1. orthorhombic Ag3PSe4(010) contacted by cubic Pd3Sn(111): ML-r²SCAN+rVV10 with HSE06 band edges (remark: this method failed a lab check) Schottky barrier Φp 0.79 eV
2. tetragonal La2ZnPt3Ge4 (space group No. 115): ML-DFT (r2SCAN) elastic anisotropy index Aᵁ 0.261
3. orthorhombic La3ZnFe (space group No. 62), neutral iron vacancy (V_Fe): ML-DFT (r2SCAN) change in total cell magnetization due to one vacancy 1.386 Bohr magnetons
4. Mg8In3P9Au4 (space group C2/m): ML-DFT (r2SCAN) reflectivity at 650 nm 37.0 %
5. tetragonal Mg2AgGe6Pt27 (space group No. 123): ML-DFT (r2SCAN) interband contribution to ε2 at 1.25 eV 36.3
6. LaHf2Zn2Co2B (space group P21/m): ML-DFT (r2SCAN) T_vis of a 10 nm film 23.5 %
7. orthorhombic SrAg2SiSe4 (space group No. 23): ML-r²SCAN+rVV10 zero-point energy 26.7 meV/atom
8. orthorhombic Y3CoSi7 (space group No. 63): ML-DFT (r2SCAN) longitudinal wave velocity 6.75 km s⁻¹
9. Ni0.43P0.2Zr0.2Si0.17 glass: ML-DFT (r2SCAN) (remark: a learned potential made the glass) mean coordination number 10.8
10. orthorhombic sodium triniobate (NaNb3O8) (space group No. 63), sulfur at the oxygen position (S_O): ML-r²SCAN with HSE06 band edges (remark: further charges may be stable) (+/0) charge transition level below the CBM 2.49 eV
11. tetragonal Y4Cu4O4Se3S (space group No. 99): ML-DFT (r2SCAN) band strength A of the most intense IR absorption 4038 km/mol
12. monoclinic Si10H15N3O4 (space group No. 7): ML-r²SCAN+rVV10 shifted to the HSE06 gap direct absorption coefficient at 589 nm 0.0 per μm